Estimates, from a fitted model

Columns: ML-estimated fundamental band gap [electronvolts]; ML-estimated formation enthalpy [eV atom⁻¹]; ML-estimated electronic dielectric constant
Pb0.8Sr0.2Se, 0.69 -0.8 17
BiAuO3, 1.81 -0.69 6.7
Ga0.4In0.6WN3, 2.12 -0.21 6.6
RbTb9(Cd2Se9)2, 1.90 -1.7 6.1
Ho6Ge2Se11, 1.56 -1.6 8
Cr5Te8Tl (No. 12), 0.19 -0.39 15
La3NiAlO7, 3.52 -3.3 4.1
Zn0.98Ta0.02As (Pbca), 0.92 -0.20 16
Rb4In2Ge8O21, 4.30 -2.0 2.9
Sr2As2S7, 2.48 -1.0 5.2
MgH4P2O6, 8.26 -1.9 2.4
InAs0.52P0.48, 0.86 -0.33 10
Y7O5F11, 7.78 -4.3 2.8
Te2SeIn2, 1.12 -0.49 7.7
Zn3GeSb2Te7, 0.74 -0.31 16
LaBaPO, 1.48 -2.4 6.7